Approximate values from a learned model for known or invented materials (not simulated directly).

Task: estimate the ML-HSE06 + SOC result for GaAs0.75Sb0.25/In0.5625Ga0.4375As on GaAs(001) (remark: this method failed a lab check).
Answer: hole barrier from the first layer into the second 0.18 eV

Task: estimate the ML-HSE06 + SOC result for the junction between Ge and Zn0.75Cd0.25S0.625Se0.375, (001) orientation, at the in-plane lattice constant of Zn0.6875Cd0.3125Se (remark: this method failed a lab check).
Answer: hole barrier from the first layer into the second 1.67 eV

Q: What does ML-HSE06 + SOC give for the junction between InGaAs (In content 31.25%) and GaAsP (P content 50%), (001) orientation, at the in-plane lattice constant of GaAs (remark: this method failed a lab check)?
A: The hole barrier from the first layer into the second is 0.28 eV.

Q: What does ML-HSE06 + SOC give for InP/Zn0.25Mg0.75Se on Hg0.25Mg0.75Se(001) (remark: this method failed a lab check)?
A: The hole barrier from the first layer into the second is 1.06 eV.

Q: What does ML-HSE06 + SOC give for In0.3125Al0.6875Sb/InP0.1875Sb0.8125 on In0.875Ga0.125As(001) (remark: this method failed a lab check)?
A: The hole barrier from the first layer into the second is -0.28 eV.

Task: estimate the ML-HSE06 + SOC result for In0.9375Al0.0625As0.5P0.5/In0.5Ga0.5As on AlAs(001) (remark: this method failed a lab check).
Answer: hole barrier from the first layer into the second -0.18 eV

Q: What does ML-HSE06 + SOC give for the junction between AlAs and AlGaAs (Al content 75%), (001) orientation, at the in-plane lattice constant of In0.3125Ga0.6875As (remark: this method failed a lab check)?
A: The hole barrier from the first layer into the second is -0.15 eV.

Q: What does ML-HSE06 + SOC give for CdS0.8125Se0.1875/In0.375Al0.625Sb0.9375P0.0625 on InP(110) (remark: this method failed a lab check)?
A: The hole barrier from the first layer into the second is -1.95 eV.